# Estimates from a network trained on simulations (not first-principles results)

formula & symmetry & theory & predicted band gap E$_{g}$ [eV] \\
\hline
Rb12BaY13SbS25 & R3 & ML-HSE06+D3 & 2.0 \\
BiLiF3 & I4/mcm & ML-HSE06 hybrid DFT & 0.0 \\
CuInZrTe$_{3}$ (copper indium zirconium telluride) & Cmcm, orthorhombic & ML-HSE06 hybrid DFT & 0.0 \\
GdFeMo(VO$_{4}$)$_{3}$ & R3c, rhombohedral & ML-HSE06 hybrid DFT & 1.5 \\